Estimated by a model fitted to DFT

| Crystal | Case | Method | Remark | Result |
|---|---|---|---|---|
| α-Al2O3 | nearest-neighbor pair of a N_O substitution and a barium atom occupying an aluminum site | ML-estimated HSE06 | shallow levels aren't counted | position of the +4/+3 level above the VBM 0.51 eV |
| monoclinic HfO2 | complex of P substituting for Hf and an extra, interstitial F atom | surrogate HSE06 | shallow levels aren't counted | +1/0 thermodynamic level (from VBM) 0.94 eV |
| w-AlN | O on N's site next to Sr on Al's site | ML-predicted HSE06 | shallow levels aren't counted | thermodynamic charge transition level (+1/0) from the valence band 0.68 eV |